ML-r²SCAN+rVV10 gives C14H14N4O3 (No. 2) (T/K = 300) a four phonon percent of heat carrying phonons scattering of 18.9.